# Machine-learning estimates for possibly hypothetical materials (not calculations)

| Formula | Space group | Case | Theory | Energy to exchange two nearby atoms [eV] |
|---|---|---|---|---|
| LuBiS3 | Pnma, orthorhombic | Bi and Lu on each other's sites, charge: 0 | ML-r2SCAN+rVV10 | 0.6 |
| Ga3AlP4 | P-43m, cubic | Al and Ga on each other's sites, charge: 0 | ML-r²SCAN | 0.0 |
| platinum(IV) oxide | P42/mnm, tetragonal | O and Pt on each other's sites, charge: 0 | ML-r²SCAN | 8.8 |
| AgMg2InTe4 | I-42m, tetragonal | In and Mg on each other's sites, charge: 0 | ML-r2SCAN+rVV10 | 0.3 |
| Ca2SnPdS5 | P2/m | Pd and S on each other's sites, charge: 0 | ML-r2SCAN+rVV10 | 2.3 |
| Nb6O3Re | R3, rhombohedral | O and Re on each other's sites, charge: 0 | ML-r²SCAN | 3.1 |
| AgMgPaO4 | Pnma | Ag and Mg on each other's sites, charge: 0 | ML-r²SCAN | 0.8 |
| MnFe2Pt | I4/mmm, tetragonal | Pt and Mn on each other's sites, charge: 0 | ML-r²SCAN | 0.4 |
| Pb2SrIrS6 | C2/m, monoclinic | Pb and Sr on each other's sites, charge: 0 | ML-r²SCAN | 0.1 |
| L12 Ni3Cu | - | Cu and Ni on each other's sites, charge: 0 | ML-r²SCAN | -0.1 |
| Ce3Zn3N | Fd-3m, cubic | Zn and Ce on each other's sites, charge: 0 | ML-r²SCAN | 3.0 |
| CuWO4 | P-1 | Cu and W on each other's sites, charge: 0 | ML-r²SCAN | 3.3 |